Pd(111)/W5Si3-structured Mo$_{5}$Si$_{3}$(101) | ML-r²SCAN+rVV10 (remark: this method failed a lab check) | work of separation 4.38 J/m²
cubic Hf$_{3}$NZn$_{2}$(221) slab (P4$_{1}$32, No. 213) | an ML model of the study of adsorption in HSE06+D4 (starting from r²SCAN's structures) | adsorption energy of H by HSE06+D4 -1.48 eV
orthorhombic Se$_{5}$Sr$_{2}$Y$_{2}$ (Pbcn, No. 60) | ML-r²SCANh | predicted band gap 2.70 eV
Zn2GeO3 (Imm2), (010) surface, from the bulk band edges | ML-HSE06 | ionization potential 6.26 eV
orthorhombic Cd$_{4}$LaSn (Imm2, No. 44) | ML-r2SCAN | formation energy -0.34 eV per atom
In$_{0.3125}$Ga$_{0.6875}$As$_{0.8125}$Sb$_{0.1875}$–In$_{x}$Ga$_{1-x}$As (x = 0.0625) heterointerface, coherently strained to (001)-oriented GaAs | ML-HSE06 + SOC (remark: this method failed a lab check) | hole barrier from the first layer into the second 0.41 eV
a-Al$_{0.57}$Si$_{0.28}$Sr$_{0.15}$O$_{1.57}$ | ML-HSE06 (remark: a learned potential made the glass) | predicted gap with tail states 5.36 eV
Te (P3121), As on Te's site | ML-r²SCAN+rVV10 with HSE06 band edges (remark: further charges may be stable) | transition level above valence band (0/-1) 0.00 eV